Neither calculated nor measured, every value below is a machine-learned model's estimate of what the named method would find. Some random noise has been added.

For diamond-cubic Ge (Fd-3m) containing the Ti interstitial attached to the vacancy-dopant cluster Ga2V, the surrogate DFT-HSE06 interstitial trapping energy (energy before capture minus energy after, neutral charge states throughout) is about 2.8 eV.
The surrogate DFT-HSE06 result for the E_bind for neutral pair from neutral constituents (energy released on pairing) of a pair made of zinc replacing germanium and interstitial scandium in zinc-blende SiGe (F-43m, ordered alloy) is about 2.3 eV.
Result for a complex of substitutional nitrogen on the silicon site and substitutional nickel on the silicon site (N_Si–Ni_Si) in zinc-blende SiGe (modeled as an ordered alloy), surrogate DFT-HSE06 level, binding energy (positive if they attract) (between neutral defects): 1.4 eV.
In the surrogate DFT-HSE06 description of the complex formed when the Ag interstitial joins a cluster of one Se substituted next to a vacancy in diamond-cubic Ge (remark: all defects neutral), the binding energy of the added interstitial is 3.20 eV.
[surrogate DFT-HSE06] The capture energy (drop in energy on adding one neutral interstitial to the neutral cluster) for the vacancy-centred Be4V cluster in diamond-cubic Ge (Fd-3m) after capturing interstitial Cl is 5.22 eV.
In this work, the incremental interstitial binding energy for the defect in Si-I made by adding Sc at an interstitial site to a vacancy with three Ga on neighbouring lattice sites (remark: all defects neutral) at the surrogate DFT-HSE06 level is 2.14 eV.
Within the surrogate DFT-HSE06 approximation, the binding energy of the added interstitial for a single GaV defect in diamond-cubic Ge with interstitial Pd attached (remark: all defects neutral) takes the value 3.4 eV.
The predicted binding energy of the complex (energy released on pairing) for neutral defects for a Re-on-Si substitution adjacent to Al in an interstitial position in zinc-blende Si₀.₅Ge₀.₅ (F4̄3m, #216, ordered mixed crystal), using surrogate DFT-HSE06, is about 2.6 eV.
With exchange and correlation described by surrogate DFT-HSE06, the binding energy (positive if they attract) (between neutral defects) for vanadium in an interstitial position paired with iron in an interstitial position in germanium is about 2.1 eV.
We consider a single Mo interstitial added to a monovacancy with two Al substituted in its first shell in Ge, for which the surrogate DFT-HSE06 sequential binding energy (energy with which the preformed neutral cluster holds one further neutral interstitial) is 2.60 eV.
Applied to Cu_i-Hf_i in silicon, surrogate DFT-HSE06 gives the association energy (neutral defects, energy released on pairing) as 0.6 eV.
At the surrogate DFT-HSE06 level, the binding energy of the complex (neutral defects, positive if bound) for a complex of a substitutional La dopant and a B interstitial defect (La_Si–B_i) in elemental silicon-I is 3.2 eV.
With exchange and correlation described by surrogate DFT-HSE06, the binding energy (positive if they attract) (between neutral defects) for Mg on Ge's site next to Re on Ge's site in diamond-cubic Ge (Fd-3m) is about 1.3 eV.
For Sn on Ge's site next to interstitial Cu in zinc-blende SiGe (F-43m, an ordered alloy), the E_b (neutral pair from neutral constituents, positive = bound) expected from surrogate DFT-HSE06 is 0.27 eV.
The E_b (neutral pair from neutral constituents, energy cost of separating the pair) for a complex of Ta at a substitutional site and Au at a substitutional site in silicon-I, according to surrogate DFT-HSE06, is 1.5 eV.
